# ML estimates (not first-principles results)

| formula | method | remark | predicted optical band gap (Tauc) [eV] |
|---|---|---|---|
| amorphous 92HfO2–8PbO (mol%) | ML-r²SCAN with HSE06's shift | a learned potential made the glass; this method failed a lab check | 4.71 |